At the ML-r2SCAN+U, with HSE06's ε∞ level, MgLa2O4 (P21/m) shows a static permittivity of 23.